Machine-learning estimates, not calculations

Im-3m Nb(100)/I4/m Zr5Te4(100) was studied in estimated r²SCAN+rVV10, where its work of separation equals 1.89 J/m2. Pnma MgB4(101)/R-3m Sr3V2O8(01-12) was studied in estimated r²SCAN+rVV10, where its work of separation equals 1.36 J/m2. Within estimated r²SCAN+rVV10, Pm-3m TiRu(110) on Fm-3m SrSe(100) (remark: this method failed a lab check: work of separation) is found to have a work of separation of 1.46 J/m2. Within estimated r²SCAN+rVV10, P-6m2 WC(10-10)/Pm-3m BaMoO3(111) is found to have a work of separation of 3.77 J/m2. Pm-3m HoTl(110)/Pnma HfSi(110) was studied in estimated r²SCAN+rVV10, where its work of separation equals 2.42 J/m2. Within estimated r²SCAN+rVV10, P42/mnm RuO2(100) on Fm-3m TaC(100) is found to have a work of separation of 2.25 J/m2. Within estimated r²SCAN+rVV10, Rh(001) on top of rhenium diboride-structured ReB2(11−20) (remark: this method has passed no lab check, and failed one on pairs that react) is found to have a work of separation of 5.51 J/m2. Fm-3m Cu(100)/R-3m Sr2NBr(0001) was studied in estimated r²SCAN+rVV10 (remark: this method failed a lab check: work of separation), where its work of separation equals 0.44 J/m2.